Mg2In3Bi4 (C2/m); ML-r2SCAN+rVV10; ΔEf: -0.04 eV atom⁻¹
PdGeO2 (P63/mmc); ML-DFT (r2SCAN); bulk resistivity at room temperature: 10.4 μΩ·cm
Ti2UO2 (P4/mbm); ML-DFT (r2SCAN); ωp: 2.86 eV
Sc5Si3/N-terminated diamond (001); ML-r2SCAN with HSE06 band edges (remark: this method failed a lab check); electron injection barrier: 3.47 eV
WB2/AlSb (110); ML-DFT (r2SCAN); energy per unit interface area: 1.54 J m⁻²
Ba2AgSb (Fm-3m), O_Sb; ML-r2SCAN+rVV10 with HSE06 band edges (remark: further charges may be stable); trap level Et − Ev (+/0): 0.23 eV
K2MgScF7 (Imm2); ML-hybrid DFT (HSE06); ε_inf: 1.97
Mg6O5 (C2/m); ML-DFT (r2SCAN); intraband plasma energy at the r2SCAN level: 3.41 eV
amorphous As35Ge28Se37; ML-r2SCAN+rVV10 (remark: a learned potential made the glass); formation energy: -0.05 eV atom⁻¹
bilayer Bi3Cl4; ML-r2SCAN+rVV10 (remark: this method failed a lab check); work of adhesion: 0.230 J m⁻²
amorphous Bi68Si20B12 oxynitride with 19% N; ML-r2SCAN+rVV10 (remark: a learned potential made the glass); formation energy: -1.60 eV atom⁻¹
cubic VH2 (111)/half-Heusler TaRuSb (110) interface; ML-r2SCAN+rVV10 (remark: this method failed a lab check); interfacial work of separation: 2.36 J m⁻²
Cu3Au (111)/BaF2 (111) interface; ML-r2SCAN+rVV10 (remark: this method failed a lab check); interfacial work of separation: 0.48 J m⁻²
non-crystalline Sn–Al–Zn–Ga–O (28.8 at.% Sn, 2.4 at.% Al, 2.1 at.% Zn, 1.4 at.% Ga and 65.3 at.% O); ML-DFT (r2SCAN) (remark: a learned potential made the glass); ε(0): 14.3
non-crystalline Si–Li–B–O (26.7 at.% Si, 5.9 at.% Li, 4.4 at.% B and 63 at.% O); ML-r2SCAN+rVV10 (remark: a learned potential made the glass); density (d): 2.22 g/cm^3
Ba2SeS (R-3m), interstitial Ba, in the growth that favours it most; ML-r2SCAN+rVV10 with HSE06 band edges (remark: further charges may be stable); midgap formation energy: 1.31 eV
SrInSi (P6_3/mmc); ML-DFT (r2SCAN); ωp: 3.01 eV
orthorhombic NiSi (111) on tetragonal ZnF2 (100); ML-r2SCAN+rVV10 with HSE06 band edges (remark: this method failed a lab check); electron injection barrier: 1.51 eV
non-crystalline GeAsS (atomic ratio Ge:As:S = 29:20:51); ML-r2SCAN with HSE06's shift (remark: a learned potential made the glass; this method failed a lab check); estimated Tauc gap: 1.64 eV
argentojarosite (AgFe3(SO4)2(OH)6); ML-r2SCAN+U and HSE06; ε_inf: 3.26
CuB2O4 (C2/c), neutral V_O, under oxygen-rich conditions; ML-r2SCAN+U; defect formation enthalpy ΔHf: 4.14 eV
(102)-oriented AlWTe4 surface (P2_1/c); ML-DFT (r2SCAN); ionisation energy: 4.87 eV
Y7Al16Sb (Amm2), (211) surface; ML-DFT (r2SCAN); surface energy σ: 1.16 J m⁻²
LaMgPtAg (R3m); ML-DFT (r2SCAN); ωp: 4.32 eV